Estimated by a model fitted to DFT

{"formula": "hexagonal Zn(0001) on hexagonal ScTe(10-10)", "xc": "ML-predicted r²SCAN+rVV10", "work of separation [J/m²]": 0.47}
{"formula": "P63/mmc LiO(10-12) on Pm-3m Na3OCl(110)", "xc": "ML-predicted r²SCAN+rVV10", "work of separation [J/m²]": 1}